Rough figures, taken from calculations and perturbed at random.

The approximate r²SCAN value of the average segregation energy per defect for a Σ11(332) grain boundary in Cu with S in hole 1 and C in hole 3 and its roomy atom taken out and S for its tight atom is about -0.70 eV.
We consider the titanium–vacancy pair moving on the nickel sublattice in NiSi (Pnma, orthorhombic) (remark: The lowest form has the vacancy as far from the guest as the definition allows, so they may repel, and be kept together only by the definition), for which the approximate r²SCAN upper bound on the 3D migration barrier is about 2.82 eV.
Note on substitutional B on Ge or Si sites at the Si0.5Ge0.5/Si(001) interface (1.69 × 10¹⁴ atoms per square centimeter) (remark: the alloy is an ordered stand-in): E(solute at interface) − E(solute in bulk Si0.5Ge0.5) with approximate HSE06 is 0.09 eV.
The table lists the approximate r²SCAN upper bound on the 3D migration barrier for diffusion of interstitial argon in ZrSiO4 (I4_1/amd, zircon-type, charge state 0) (remark: In r2SCAN a form with the displaced host atom further from the guest, or the host further rearranged, lies up to 0.2 eV below the lowest compact form) as about 2.1 eV.
With exchange and correlation described by approximate r²SCAN, the E_mig for 3D diffusion for diffusion of interstitial zinc in ordered Si0.5Ge0.5 (F-43m, ordered zinc-blende, charge state +2) is about 0.21 eV.
The entry for rock-salt LiF(100) covered by tetragonal NbAs(001) (remark: this method failed a lab check: a barrier's change between two metals on one substrate) records the approximate r2SCAN+rVV10 with HSE06 band edges n-SBH as 4.6 eV.
The short answer is that the approximate HSE06 peak energy of the highest guest-atom jump for the sulfur–vacancy pair moving on the oxygen sublattice in In2O3 (Ia-3, bixbyite, charge state +2) is about 1.97 eV.
The entry for the Na(Zn)-Cu(Zn) complex in B4 ZnO (remark: a level of Na_Zn may be missing) records the approximate r²SCAN complex binding energy for Cu(Zn)^× + Na(Zn)′ → (Cu(Zn)–Na(Zn))′ (positive means attraction) as 0.02 eV.
The approximate HSE06+SOC prediction for the CBO (Al0.4375Ga0.5625N relative to In0.0625Al0.9375N) of the InxAl1−xN (x = 0.0625)/AlxGa1−xN (x = 0.4375) heterojunction, pseudomorphic on AlN(0001) is -0.41 eV.
Using approximate r²SCAN, we find that the E(solute at interface) − E(solute in bulk In0.5Al0.5P) for In0.5Al0.5P on (001) In0.5Ga0.5P with As substitution for P at the interface (1.55 × 10¹⁴ atoms per square centimeter) is about 0.02 eV.
For a V/Si(001) Schottky contact, the p-SBH expected from approximate r2SCAN with HSE06 band edges is 0.9 eV.
